Values estimated by a neural network for known or invented materials (not calculations)

Within ML-r2SCAN meta-GGA, Na2CO3 (P2_1/m) is found to have an electronic contribution to the dielectric constant of 2.27.